Estimated by a model fitted to DFT

estimated r²SCAN+rVV10 run on tetragonal CuGaSe2(101)/monoclinic Sr2B2O5(100) stack finished: W_sep = 1.08 J/m²